Neural-network predictions for materials that may not exist (not simulated directly)

* amorphous W65Ta35: ML-r2SCAN (remark: a learned potential made the glass) average coordination number 13
* MgNi3Ge2 (space group P6mm): ML-PBEsol Fermi-level density of states 0.53 per eV per atom
* Ac3La2Y3S12 (space group Pna2_1), interstitial sulfur, in the growth that favours it most: ML-r2SCAN with HSE06 band edges (remark: further charges may be stable) formation energy E_f of the defect with charge -1 for a Fermi level at the top of the valence band 3.0 eV
* Y3Zr3PtNiAg (space group P-6): ML-r2SCAN hyperbolic bandwidth 0.00 eV
* Sm2SrRuO6 (space group P2_1/c): ML-r2SCAN highest phonon frequency ω_max 662 1/cm
* Sr3Sn2O7 (space group Cmc21): ML-r2SCAN shifted to the HSE06 gap ideal solar cell efficiency η (thickness L = 0.5 μm, direct absorption) 0 %
* Sc5AlCo5Ge2B2 (space group P4/mbm): ML-r2SCAN RMS Fermi velocity 2.7 ×10⁵ m/s
* Mg3Co4Al (space group P4/mmm): ML-r2SCAN elastic constant C66 71 GPa